{"formula": "film of I-42m Zr3GeO8(001) on P42/ncm AuBr(001)", "xc": "ML-r²SCAN+rVV10 with HSE06 band edges", "valence band step from AuBr to Zr3GeO8 [eV]": -2.69}
{"formula": "Ru(0001) on Y2Si2O7(110) (thortveitite structure)", "xc": "ML-r²SCAN+rVV10 with HSE06 band edges", "ΦBn [eV]": 2.51}
{"formula": "La2Ag5In3", "sg": "Pmmn", "xc": "ML-r²SCAN+rVV10", "predicted Eg [eV]": 0.00}
{"formula": "Sr9Cu2Zn4O14", "sg": "C2/m", "case": "Tl_Sr", "xc": "ML-r²SCAN with HSE06 band edges", "remark": "further charges may be stable", "ε(0/-1) − Ev [eV]": 1.63}
{"formula": "Ti4MnCo3", "sg": "P4/mmm", "xc": "ML-DFT (r2SCAN)", "intrinsic resistivity at 300 K [micro-ohm cm]": 19.2}
{"formula": "amorphous Ta-Y-Zr-O (cation ratio Ta:Y:Zr = 76:13:11)", "xc": "ML-r²SCAN+rVV10", "remark": "a learned potential made the glass", "formation energy [eV atom⁻¹]": -3.20}
{"formula": "amorphous Si72Y28 oxide", "xc": "ML-hybrid DFT (HSE06)", "remark": "a learned potential made the glass", "predicted E_gap (incl. tail states) [eV]": 5.86}
{"formula": "P63/mmc Co(0001) deposited on R-3m AgInO2(11-20), coincidence cell 2", "xc": "ML-r²SCAN+rVV10 with HSE06 band edges", "remark": "this method failed a lab check", "ΦBn [eV]": -0.02}
{"formula": "GaAs0.9375P0.0625/Al0.875Ga0.125As0.3125Sb0.6875 heterojunction, pseudomorphic on GaAs(110)", "xc": "ML-HSE06 + SOC", "remark": "this method failed a lab check", "conduction band step from GaAs0.9375P0.0625 to Al0.875Ga0.125As0.3125Sb0.6875 [eV]": -0.13}
{"formula": "Sc2Se3", "sg": "C2/m", "case": "F on Se's site", "xc": "ML-hybrid DFT (HSE06)", "remark": "further charges may be stable", "ε(+1/0) − Ev [eV]": 1.40}
{"formula": "BaSr2(PO4)2", "sg": "R-3m", "case": "(10-11) surface", "xc": "ML-DFT (r2SCAN)", "valence band maximum below the vacuum level [eV]": 4.73}
{"formula": "HgSb2O6", "sg": "P-31m", "case": "Sb vacancy, in the growth that favours it most", "xc": "ML-r²SCAN with HSE06 band edges", "remark": "further charges may be stable", "defect formation energy with EF halfway between the VBM and CBM [eV]": 7.19}
{"formula": "LaMnAsO", "sg": "P4/nmm", "case": "(102) surface, from the bulk band edges", "xc": "ML-DFT (r2SCAN)", "valence band maximum below the vacuum level [eV]": 3.76}
{"formula": "crystalline Tc3Al on Al2O3", "xc": "ML-DFT (r2SCAN)", "remark": "a learned potential made the glass; this method failed a lab check", "effective workfunction Φ_eff [eV]": 4.47}
{"formula": "amorphous titanium bismuth tellurium oxide (Ti0.39Bi0.33Te0.28O1.835)", "xc": "ML-r²SCAN+rVV10", "remark": "a learned potential made the glass", "E [GPa]": 62}
{"formula": "BaMg3Si2Hg2Se10", "sg": "P-1", "case": "at 300 K", "xc": "ML-DFT (r2SCAN)", "lattice thermal conductivity without isotope scattering [W/(m·K)]": 0.46}
{"formula": "Ga2Zr2O7/InAs insulator-semiconductor interface", "xc": "ML-r²SCAN with hybrid band edges", "remark": "a learned potential made the glass; this method failed a lab check", "conduction band step from InAs to Ga2Zr2O7 [eV]": 2.63}
{"formula": "Li3SbO4 (lithium orthoantimonate)", "sg": "C2/c", "case": "(13-2) face, from the bulk band edges", "xc": "ML-DFT (r2SCAN)", "valence band maximum below the vacuum level [eV]": 6.89}
{"formula": "La9In2Sn", "sg": "P4/mmm", "xc": "ML-DFT (r2SCAN)", "shear modulus of elasticity [GPa]": 22.1}
{"formula": "Tl3NbTe2Se2", "sg": "Immm", "xc": "ML-hybrid DFT (HSE06)", "predicted Eg [eV]": 1.44}
{"formula": "BaSnO2", "sg": "Pmmn", "case": "O migration by the vacancy mechanism, charge: -2, path: the easiest", "xc": "ML-HSE06 on a learned potential's paths", "migration energy [eV]": 0.58}
{"formula": "amorphous Se-Si-Sb (31 at.% Si and 12 at.% Sb, balance Se)", "xc": "ML-r²SCAN with HSE06's shift", "remark": "a learned potential made the glass; this method failed a lab check", "predicted Tauc gap [eV]": 1.83}
{"formula": "Li2Zn3V2O7Cl4", "sg": "C2/m", "xc": "ML-DFT (r2SCAN)", "optical dielectric constant": 3.50}
{"formula": "SrPd3Ga4 (111) surface", "sg": "P4/mmm", "xc": "ML-DFT (r2SCAN)", "surface energy σ [J/m^2]": 0.98}
{"formula": "PbTiO3/Ba0.5Sr0.5Zr0.75Sn0.25O3 heterojunction, pseudomorphic on SrSnO3(001)", "xc": "an ML model of a dielectric-dependent hybrid + SOC", "remark": "this method failed a lab check", "valence band step from Ba0.5Sr0.5Zr0.75Sn0.25O3 to PbTiO3 [eV]": 1.61}
{"formula": "In0.1875Al0.125Ga0.6875As/In0.3125Al0.6875P heterojunction, pseudomorphic on GaSb(110)", "xc": "ML-HSE06 + SOC", "remark": "this method failed a lab check", "valence band step from In0.3125Al0.6875P to In0.1875Al0.125Ga0.6875As [eV]": 0.50}
{"formula": "Ti3Sb on ZrO2", "xc": "ML-DFT (r2SCAN)", "remark": "a learned potential made the glass", "unrelaxed W_sep [J/m^2]": 2.64}
{"formula": "MoPt2-type WPt2", "xc": "ML-DFT (r2SCAN)", "E_form [eV atom⁻¹]": -0.32}
{"formula": "Re (rhenium)", "sg": "P63/mmc", "case": "dilute Hf solute", "xc": "ML-DFT (r2SCAN)", "enthalpy of solution from the pure element [eV]": 0.28}
{"formula": "Lu(SeO3)F (001) surface", "sg": "P21/m", "case": "from the bulk band edges", "xc": "ML-hybrid DFT (HSE06)", "valence band maximum below the vacuum level [eV]": 7.67}
{"formula": "Mg3Ni9C2P", "sg": "P-4m2", "xc": "ML-DFT (r2SCAN)", "E_form [eV atom⁻¹]": -0.20}
{"formula": "SrSbF5 (010) surface", "sg": "Pbcm", "xc": "ML-DFT (r2SCAN)", "valence band maximum below the vacuum level [eV]": 7.31}